Estimates, from a fitted model

Columns: ML-estimated θ_D [K]; ML-estimated Hill shear modulus [GPa]; ML-estimated total thermal conductivity [W/(m K)]; ML-estimated Young's modulus [gigapascals]
LuISn | 162 17.3 8 43.9
AlCu$_2$P | 349 49.3 40 128
SbCu | 241 27.4 37 77
LiBa3CoH3O6 | 316 30.2 1.5 76
NbFe$_2$Pd$_5$ | 343 78 27 218
LaNi2P1.07Ge0.93 | 376 61 17 161
AgHfSn | 253 49.9 13 132
KRh2Sb2 | 194 22.8 15 58